Properties predicted by machine learning (not calculations).

We ran ML-r2SCAN meta-GGA on Rh3Au [Imm2] and found that its rms Fermi velocity is 4.2 ×10⁵ m/s.
We ran ML-HSE06 hybrid DFT on a (11-20)-oriented Ti2SnMo(PO4)6 surface [R3] (from the bulk band edges) and found that its electron affinity is 6.8 eV.
When VRuRh2 [Pmm2] is calculated with ML-r2SCAN meta-GGA, the elastic constant (C44) is 138 GPa.
We ran ML-r2SCAN meta-GGA on Ac3Ga5ZrO14 [P321] and found that its largest clamped film e31f is 0.4 C/m².
When Sr3SbAl [Cmcm] is calculated with ML-r2SCAN meta-GGA, the daylight through a 10 nm film is 44 %.
We ran ML-r2SCAN meta-GGA on P2Ni2Ga [R-3m] and found that its largest atomic moment is 0.27 μB.
When CeCu2V2O4I2 [C2/m] is calculated with ML-r2SCAN meta-GGA, the mean interband ε2 from 800 to 2500 nm is 3.
We ran ML-r2SCAN meta-GGA on Mn6CuSb [Pm-3] and found that its reflectance (450 nm) is 48 %.
When Ca5Ru4Pd [P4/mmm] is calculated with ML-r2SCAN meta-GGA, the elastic constant (C12) is 40 GPa.
We ran ML-r2SCAN meta-GGA on lanthanum digermanide (LaGe2) [Cmmm] and found that its elastic constant (C12) is 47 GPa.
When KCa4Ge2B3S11 [P-1] is calculated with ML-r2SCAN meta-GGA, the minimum lattice thermal conductivity is 0.71 W/(m K).
We ran ML-r2SCAN+rVV10 on TcSe3S8 [Amm2] (calculated at 300 K) and found that its frequency below which heat is carried (90%) is 133 cm-1.